Surrogate-model predictions

estimated r2SCAN+rVV10 run on F-43m AlSb(111)A on I4/mmm BaO2(110) finished: interfacial work of separation = 0.88 J m⁻²
estimated r2SCAN+rVV10 run on P63/mmc Nb2AlC(0001) on Fd-3m ZrW2(110) finished: interfacial work of separation = 4.83 J m⁻²
estimated r2SCAN+rVV10 run on PtSi(100) (Pnma) on a ZrO2(001) (P4_2/nmc) substrate (remark: this method failed a lab check: work of separation) finished: interfacial work of separation = 1.31 J m⁻²
estimated r2SCAN+rVV10 run on P63/mmc Co(0001) on I4/mcm Ta2B(101) finished: interfacial work of separation = 4.28 J m⁻²
estimated r2SCAN+rVV10 run on MoO2(100) (P4_2/mnm) on a PdGa(110) (P2_13) substrate finished: interfacial work of separation = 1.15 J m⁻²
estimated r2SCAN+rVV10 run on Cu3Au(100) (Pm-3m) on a Hf2Te(001) (C2/m) substrate finished: interfacial work of separation = 1.85 J m⁻²
estimated r2SCAN+rVV10 run on aluminium diboride-type YB2(10−11)/Cr(110) interface (remark: this method has passed no lab check, and failed one on pairs that react) finished: interfacial work of separation = 3.81 J m⁻²
estimated r2SCAN+rVV10 run on DyH2(110) (Fm-3m) on a V(110) (Im-3m) substrate finished: interfacial work of separation = 2.45 J m⁻²
estimated r2SCAN+rVV10 run on FePt(101) (P4/mmm) on a MoP(10-10) (P-6m2) substrate finished: interfacial work of separation = 3.37 J m⁻²
estimated r2SCAN+rVV10 run on RuO2(101) (P4_2/mnm) on a MgB4(001) (Pnma) substrate (remark: this method failed a lab check: work of separation) finished: interfacial work of separation = 3.8 J m⁻²
estimated r2SCAN+rVV10 run on NiGe(001) (Pnma) on a TeO2(110) (P4_12_12) substrate (remark: this method failed a lab check: work of separation) finished: interfacial work of separation = 0.94 J m⁻²
estimated r2SCAN+rVV10 run on YbSi2(11-21) (P6/mmm) on a V2AlC(0001) (P6_3/mmc) substrate finished: interfacial work of separation = 3.69 J m⁻²
estimated r2SCAN+rVV10 run on Ni2Ge(100) (Pnma) on a Ti2GaN(0001) (P6_3/mmc) substrate finished: interfacial work of separation = 4.33 J m⁻²
estimated r2SCAN+rVV10 run on PbSb2O6(10-12) (P-31m) on a CdP2(100) (Pna2_1) substrate finished: interfacial work of separation = 1.34 J m⁻²
estimated r2SCAN+rVV10 run on In(110) (I4/mmm) on a LaPt2(110) (Fd-3m) substrate finished: interfacial work of separation = 2.24 J m⁻²
estimated r2SCAN+rVV10 run on ZrRu(111) (Pm-3m) on a ThCu2P2(0001) (P-3m1) substrate (remark: this method failed a lab check: work of separation) finished: interfacial work of separation = 2.98 J m⁻²
estimated r2SCAN+rVV10 run on Rh2P(111) (Fm-3m) on a Li(111) (Im-3m) substrate finished: interfacial work of separation = 2.32 J m⁻²
estimated r2SCAN+rVV10 run on LuN(100) (Fm-3m) on a K3OI(100) (Pm-3m) substrate finished: interfacial work of separation = 0.91 J m⁻²
estimated r2SCAN+rVV10 run on NbGe2(0001) (P6_222) on a FePt(001) (P4/mmm) substrate finished: interfacial work of separation = 4.37 J m⁻²
estimated r2SCAN+rVV10 run on I41/amd Sn(110) on F-43m BN(110) (remark: this method failed a lab check: work of separation) finished: interfacial work of separation = 0.38 J m⁻²
estimated r2SCAN+rVV10 run on Cd(0001) (P6_3/mmc) on a Cr2AlC(0001) (P6_3/mmc) substrate finished: interfacial work of separation = 2.56 J m⁻²
estimated r2SCAN+rVV10 run on Fd-3m LaPt2(110) on Cmc21 Sr2Nb2O7(010) (remark: this method failed a lab check: work of separation) finished: interfacial work of separation = 1.38 J m⁻²
estimated r2SCAN+rVV10 run on Ni3Ge(100) (Pm-3m) on a MgV2O6(001) (C2/m) substrate (remark: this method failed a lab check: work of separation) finished: interfacial work of separation = 1.76 J m⁻²
estimated r2SCAN+rVV10 run on olivine-type BeAl2O4(101)/Cd(0001) interface (remark: this method failed a lab check: a work of adhesion's change between two substrates) finished: interfacial work of separation = 0.66 J m⁻²
estimated r2SCAN+rVV10 run on Pd13Te3(100) (Fd-3m) on a ZrC(100) (Fm-3m) substrate finished: interfacial work of separation = 3.25 J m⁻²
estimated r2SCAN+rVV10 run on R-3m YOF(01-12) on Pnma GeSe(100) finished: interfacial work of separation = 0.51 J m⁻²
estimated r2SCAN+rVV10 run on NaTmS2(0001) (R-3m) on an AgI(100) (F-43m) substrate finished: interfacial work of separation = 0.65 J m⁻²
estimated r2SCAN+rVV10 run on R-3m Ba3V2O8(0001) on P63/m Si3N4(10-10) finished: interfacial work of separation = 1.83 J m⁻²
estimated r2SCAN+rVV10 run on Zn(10-10) (P6_3/mmc) on a Nb3B4(001) (Immm) substrate finished: interfacial work of separation = 3.34 J m⁻²
estimated r2SCAN+rVV10 run on InP(110) (F-43m) on a La2O2Te(103) (I4/mmm) substrate finished: interfacial work of separation = 0.66 J m⁻²
estimated r2SCAN+rVV10 run on SnTe(100) (Fm-3m) on a Te2SO7(010) (Pmn2_1) substrate finished: interfacial work of separation = 0.22 J m⁻²
estimated r2SCAN+rVV10 run on CoPt(100) (P4/mmm) on a Bi2SiO5(110) (Cmc2_1) substrate (remark: this method failed a lab check: work of separation) finished: interfacial work of separation = 1.53 J m⁻²